Neural-network predictions for real and hypothetical materials (not simulated directly)

[ML-DFT (r2SCAN)] Ti4As2TeSe in P-6m2: lowest plasma frequency = 1.9 eV